{"compound": "Li3Ti4Cl8F24", "space_group": "Imma", "method": "ML-r2SCAN", "predicted electronic band gap [eV]": 0.0}
{"compound": "InSe(0001) [P-6m2]/CuBSe2(110) [I-42d] interface", "method": "ML-r2SCAN+rVV10", "remark": "this method failed a lab check", "work per unit area to separate the interface into two free surfaces [J/m2]": 0.2}
{"compound": "Y-Hf-Co-Cu compound Y21Hf3Co12Cu2", "space_group": "P6_3/mmc, No. 194", "method": "ML-r2SCAN", "predicted electronic band gap [eV]": 0.0}
{"compound": "lanthanum silicide La4Si7", "space_group": "C2/m, No. 12", "system": "(201) surface plane", "method": "ML-r2SCAN", "electron work function [eV]": 3.4}
{"compound": "In-Au-Ga compound InAu2Ga", "space_group": "P6_3/mmc, No. 194", "method": "ML-r2SCAN+rVV10", "shear modulus [GPa]": 28}
{"compound": "Au(111) on an orthorhombic perovskite-type LaGaO3(010) substrate", "method": "ML-r2SCAN+rVV10 with HSE06 band edges", "Schottky barrier height for electrons [eV]": 3.4}
{"compound": "nickel copper germanide Ni3Cu4Ge4", "space_group": "I-43m, No. 217", "method": "ML-r2SCAN", "free-carrier plasma frequency [eV]": 4.1}
{"compound": "hafnium titanium niobium silicide HfTiNb4Si2", "space_group": "P4/mmm, No. 123", "system": "(112) surface plane", "method": "ML-r2SCAN", "specific surface energy [J/m2]": 2.0}